Surrogate-model predictions

- NiAl(110) (Pm-3m)/Ir3Si(110) (I4/mcm): ML-r²SCAN+rVV10 ideal work of separation (W_sep) 4.6 J/m²
- Bi2Sn2O7(110) (Fd-3m)/CaPtO3(110) (Cmcm): ML-r²SCAN+rVV10 ideal work of separation (W_sep) 1.2 J/m²
- I4/mcm BaTe2(101) on P63mc InN(10-10): ML-r²SCAN+rVV10 ideal work of separation (W_sep) 1.5 J/m²
- SrGa4(101) (I4/mmm)/HfN(100) (Fm-3m): ML-r²SCAN+rVV10 ideal work of separation (W_sep) 1.7 J/m²